CaFeN3 (calcium iron nitride) [Pmma], neutral missing nitrogen atom, at the N-rich extreme
functional: ML-r²SCAN
formation energy E_f: 0.58 eV

SrGe(AsO4)2 [C2/m], neutral O vacancy, O-rich
functional: ML-r²SCAN
formation energy E_f: 2.04 eV